Neural-network predictions for real and hypothetical materials

We ran ML-r2SCAN on W4Sc2Si5 (101) [Ibam] and found that its E_surf is 2.0 J/m2.
We ran ML-r2SCAN on GaNaCl4 (210) [Pnma] and found that its E_surf is 0.1 J/m2.
When CoYB2O6 (10-3) [P21/c] is calculated with ML-r2SCAN+U, the E_surf is 1.3 J/m2.
We ran ML-r2SCAN+rVV10 on Sr3K2Br8 (100) [C2/m] and found that its E_surf is 0.2 J/m2.
When the (103) surface of CdAl2SiAs4 [I-42m] is calculated with ML-r2SCAN, the E_surf is 0.8 J/m2.
When ordered K0.5Na0.5TcO3 (111) [Fm-3m] is calculated with ML-r2SCAN, the E_surf is 1.0 J/m2.
When SmCs3Sb2 (120) [Pccm] is calculated with ML-r2SCAN, the E_surf is 0.2 J/m2.
We ran ML-r2SCAN on Pt3Fe4Ge (114) [I4/mmm] and found that its E_surf is 1.6 J/m2.
When Al17Ge18H3 (31-2) [Cm] is calculated with ML-r2SCAN, the E_surf is 0.9 J/m2.
We ran ML-r2SCAN on the (102) surface of MgPd5Zn4 [P4/mmm] and found that its E_surf is 1.4 J/m2.
When ZrSc2O5 (001) [P-1] is calculated with ML-r2SCAN, the E_surf is 1.2 J/m2.
When Rh5Bi8Ni5Hf12 (211) [I422] is calculated with ML-r2SCAN, the E_surf is 1.4 J/m2.